# Neural-network predictions for known or invented materials (not simulated directly)

* amorphous SiO2/HfO2 with an oxide layer of 50% Dy and 50% Zr, at 10.9×10¹⁴ cations/cm²: ML-r²SCAN (remark: a learned potential made the glass; this method failed a lab check; the HfO2 is largely crystalline) Vth change -0.23 V
* stack with a mixed oxide of calcium (75%) and gadolinium (25%) between amorphous SiO2 and amorphous HfO2: ML-r²SCAN (remark: a learned potential made the glass; this method failed a lab check; the HfO2 is largely crystalline) Vth change -0.78 V